Crystal, Space group, Method, Debye temp. [K]
Lu5AgS8, "I-4, no. 82", ML-DFT (r2SCAN), 249
LaRhGeP2, P4/nmm, ML-DFT (r2SCAN), 351
BaCa2LaNi2, "I4/mmm, no. 139", ML-r2SCAN+rVV10, 178
Zr3NiC, Cmcm, ML-DFT (r2SCAN), 424
Pt8Zn, "I4/mmm, no. 139", ML-DFT (r2SCAN), 267
Pd5HoS, P4/mmm, ML-DFT (r2SCAN), 259
Sc3CrN, Cmcm, ML-DFT (r2SCAN), 505
Zr4RuAu3, I4/mmm, ML-DFT (r2SCAN), 200